Machine-learning estimates, not calculations

Crystal & Space group & Case & Method & Remark & Result \\
\hline
zinc-blende InP & F-43m & Sn-on-In substitution as a nearest neighbour of C at an interstitial site & surrogate HSE06 & shallow levels aren't counted & thermodynamic charge transition level (0/-1) from the valence band 1.28 eV \\
2H-WS2 & P63/mmc & Be at a W site paired with interstitial W & estimated HSE06 & shallow levels aren't counted & transition level for -1/-2 relative to the VBM 1.38 eV \\
rock-salt MgO & - & C at a site normally held by O immediately neighbouring the Na-on-Mg substitution & ML-predicted HSE06 & shallow levels aren't counted & transition level above valence band (+1/0) 2.73 eV \\
o-HfO2 & Pca21 & nearest-neighbor pair of Ta substituting for Hf and Na on the Hf site & ML-predicted HSE06 & shallow levels aren't counted & E(-3/-4) − E_VBM 5.67 eV \\
α-Al2O3 & - & nearest-neighbor pair of an O interstitial and an extra, interstitial Cr atom & surrogate HSE06 & shallow levels aren't counted & +3/+2 thermodynamic level (from VBM) 1.47 eV \\
wurtzite GaN & - & nearest-neighbour configuration of the C_i defect and a vacancy on the Ga sublattice & estimated HSE06 & shallow levels aren't counted & transition level above valence band (+2/+1) 0.38 eV \\
baddeleyite (ZrO2) & - & substitutional Ti on the Zr site as a nearest neighbour of the Ti_Zr substitutional defect & ML-HSE06 & shallow levels aren't counted & (0/-1) level measured from the valence band maximum 3.68 eV \\
β-Ga2O3 & - & F_i interstitial beside beryllium substituting for gallium & surrogate HSE06 & shallow levels aren't counted & ε(0/-1) above the valence band maximum 1.57 eV \\